According to ML-r2SCAN+rVV10 shifted to the HSE06 gap, Na2PtI2Br4 [I4/mmm] has an onset of direct absorption at 1 per μm of 2.2 eV.
At the ML-r2SCAN shifted to the HSE06 gap level, Na2Mg2(SO4)3 [P213] shows an onset of direct absorption at 1 per μm of 8.8 eV.
According to ML-r2SCAN shifted to the HSE06 gap, GdAgOSe [P4/nmm, #129] has an onset of direct absorption at 1 per μm of 2.0 eV.
At the ML-r2SCAN+rVV10 shifted to the HSE06 gap level, Li₂HgSBr₂ [Cmc2₁, orthorhombic] shows an onset of direct absorption at 1 per μm of 4.3 eV.